# A fitted model's guesses (not calculations)

We ran ML-DFT-HSE06 on a Si-for-vanadium substitution in monoclinic calcium vanadium oxide (Ca2V2O7) in C2/m (remark: further charges may be stable) and found that its acceptor level (0/1-) above Ev is 1.40 eV.
We ran ML-DFT-HSE06 on Zn on In's site in AgHg2InS4 in Pmn21 (remark: further charges may be stable) and found that its acceptor level (0/1-) above Ev is 0.06 eV.
When Ba on Au's site in BaCa4Au2O8 in I4/mmm is calculated with ML-r2SCAN with HSE06 band edges (remark: further charges may be stable), the acceptor level (0/1-) above Ev is 1.29 eV.
When Mg on Sm's site in CsSm(CO3)2 in C2/c is calculated with ML-r2SCAN with HSE06 band edges (remark: further charges may be stable; 4f levels left out), the acceptor level (0/1-) above Ev is 1.91 eV.
When Nb on Zr's site in Lu2ZrO5 in Cmcm is calculated with ML-DFT-HSE06 (remark: further charges may be stable), the acceptor level (0/1-) above Ev is 4.93 eV.
We ran ML-DFT-HSE06 on H at an interstitial site in monoclinic Y3Si2O6Cl5 in C2/m (remark: further charges may be stable) and found that its acceptor level (0/1-) above Ev is 4.08 eV.
We ran ML-DFT-HSE06 on a Hf-for-Al substitution in tetragonal silver mercury aluminum selenide (AgHg2AlSe4) in I-42m (remark: further charges may be stable) and found that its acceptor level (0/1-) above Ev is 1.31 eV.
We ran ML-r2SCAN+rVV10 with HSE06 band edges on a vacant H site in monoclinic C8H12I2O4 in P21/c (remark: further charges may be stable) and found that its acceptor level (0/1-) above Ev is 2.44 eV.